Machine-learning estimates, not calculations

We ran estimated hybrid DFT (HSE06) on the Ga(Al)–As(Al) center in wurtzite AlN (remark: shallow levels aren't counted) and found that its (0/2−) CTL below the CBM is 0.62 eV.
When the N(i)–Cl(N) center in wurtzite GaN (P6_3mc) is calculated with estimated hybrid DFT (HSE06) (remark: shallow levels aren't counted), the (3+/+) CTL below the CBM is 2.94 eV.
When the Mn(W)–C(S) center in 2H-WS2 (P6_3/mmc) is calculated with ML-predicted hybrid DFT (HSE06), the Eb (isolated defects minus complex) for neutral pair from neutral constituents is 0.6 eV.
When the Cl(i)–Sr(Si) center in 4H-SiC (P6_3mc) is calculated with ML-estimated hybrid DFT (HSE06) (remark: shallow levels aren't counted), the (0/−) CTL above the VBM is 1.31 eV.
When Hf on Ga's site next to P on O's site in β-Ga2O3 (C2/m) is calculated with ML-hybrid DFT (HSE06) (remark: shallow levels aren't counted), the (2+/0) CTL above the VBM is 2.23 eV.
When interstitial C next to interstitial Cu in monoclinic HfO2 (P21/c) is calculated with ML-predicted hybrid DFT (HSE06), the Eb (isolated defects minus complex) for C(i)^{0} + Cu(i)^{+} ⇌ (C(i)–Cu(i))^{+} is 0.75 eV.
When the Be(Al)–As(O) center in corundum (Al2O3) is calculated with ML-hybrid DFT (HSE06), the Eb (isolated defects minus complex) for As(O)^{+} + Be(Al)^{-} ⇌ (As(O)–Be(Al))^{0} is 1.46 eV.
We ran ML-estimated DFT (r2SCAN) on interstitial arsenic (As(i)) diffusion in β-Si3N4 (P6_3/m) (q=+3) and found that its migration barrier is 0.3 eV.